Q: What does ML-r²SCAN+rVV10 shifted to the HSE06 gap give for Br8Ca3Cd [R-3m]?
A: The efficiency of an ideal solar cell 0.5 μm thick by direct absorption is 0.1 %.

Q: What does ML-r²SCAN+rVV10 shifted to the HSE06 gap give for BaGeSe3 [P212121]?
A: The efficiency of an ideal solar cell 0.5 μm thick by direct absorption is 13.2 %.